Predictions of a model fitted to DFT for possibly hypothetical materials (not calculations)

ML-r2SCAN+rVV10 run on R3m RbIO3(11-20) on Fm-3m PbTe(100) (remark: this method failed a lab check) finished: work of separation = 0.32 J/m²